Machine-learning estimates for known or invented materials (not simulated directly).

When the interface between Bi(0001) and monazite-structured LaPO4(010) is calculated with ML-r²SCAN+rVV10 (remark: this method failed a lab check), the interfacial cleavage energy is 0.3 J/m2.

We ran ML-r²SCAN+rVV10 on Ag(001) on Si-ended RuSi(111) (caesium chloride structure) (remark: this method failed a lab check) and found that its interfacial cleavage energy is 2.2 J/m2.